Machine-learning estimates for materials that may not exist (not simulated directly)

amorphous Ge46Si23Se18Te13; ML-r²SCAN (remark: a learned potential made the glass); static dielectric constant 18.1